Estimates, from a fitted model

Columns: ML-estimated atomic volume [Å³]; ML-estimated maximum zone-centre phonon frequency [cm⁻¹]
Na1.7K0.3CuH4Mo2O10 11.81 2251
C₄IrTaTe₄ 24.2 1310
Ba4NiH8O7 12.69 2917
Rb2TiSi6S15 24.6 653
Cs₃GePbS₆Tb 30.9 401
AgC6Al2N6H4 13.69 3555
Br₂Ca₃Y₃ 32.5 191
Co₃Cu₂Se₆Te 18.31 278
Cs0.9K0.1MgGaF6 14.90 649
K₃LiMo₂O₈ 16.86 939
MoFe 13.24 272
BrH₂O₂Sm 13.36 2287
Ba₄Mo₆Zn 26.7 278
Ag₃O₃Tb 15.20 539
CdSb₂Si 29.2 335
C₄CuN₄Se₄Zn 20.8 2188
FFeKO₄Sb 14.44 830
Bi₂ILaS₄ 27.2 279
NaO₁₂Ti₂Tl₅ 13.11 746
BaCu₃Ge 19.60 219
BaCu₂H₂N₂O₉ 11.49 2587
BiCuP₂S₆ 21.4 543
Ho₂In₃Lu₃O₁₂ 13.81 657
HI₂In₂K₂O₁₀ 15.34 1248
C5Cl3H5MnN4 14.13 3066
KDyH2Se2SO9 13.90 1763
Co₀.₃Ni₀.₇Se 16.07 258
Cd₀.₂₅Sr₀.₇₅F₂ 15.16 364
NiH₆C₃BrN₂ 11.28 3311
Ca₃Cl₂Na₅O₁₆P₃ 13.18 1161
Si₀.₉₇Sn₀.₀₃ 20.5 522
K₀.₉₄Zr₀.₀₆Bi₂ 35.3 129